Predictions of a model fitted to DFT for possibly hypothetical materials.

crystal; space group; theory; shear modulus μ [GPa]
Li2Mg2InCl8F; P2/c; ML-r2SCAN; 14.5
monoclinic Sn6TeAs; P2_1; ML-r²SCAN+rVV10; 21.6
cubic Pd6Ga2F; Fm-3m; ML-r2SCAN; 35.6
GeSi4C5; P63mc; ML-r²SCAN+rVV10; 197